Estimated by a model fitted to DFT

Task: estimate the ML-HSE06 result for the Mn_Ge-F_i pair in quartz-type GeO2.
Answer: binding energy (Fermi level at the conduction band's bottom) -0.35 eV

Task: estimate the surrogate HSE06 result for Br on O's site next to a vacancy of Be in wurtzite BeO (P63mc).
Answer: binding energy (positive if they attract) (Br_O(+1) + v_Be(0) → Br_O–v_Be(+1)) 3.71 eV

Task: estimate the ML-HSE06 result for substitutional La on the Zr sublattice paired with a Na atom occupying a Zr site in m-ZrO2.
Answer: binding energy, neutral complex from neutral partners 1.47 eV

Task: estimate the ML-HSE06 result for the Ge_C-Zn_C complex in C (Fd-3m).
Answer: pair binding energy at total charge +1 1.49 eV